Surrogate-model predictions

Fm-3m CoSi2(110) on P-31m BaSb2O6(10-12) | ML-predicted r2SCAN+rVV10 (remark: this method failed a lab check: work of separation) | work of separation 1.85 J m⁻²
hexagonal MnSb(10-10) deposited on hexagonal Cr2AlC(0001) | ML-predicted r2SCAN+rVV10 | work of separation 3.15 J m⁻²
film of K(110) on ZrSi2(001) | ML-predicted r2SCAN+rVV10 (remark: this method has passed no lab check, and failed one on pairs that react) | work of separation 0.87 J m⁻²
tetragonal Ti2N(110) deposited on B1 NdSb(100) | ML-predicted r2SCAN+rVV10 | work of separation 2.11 J m⁻²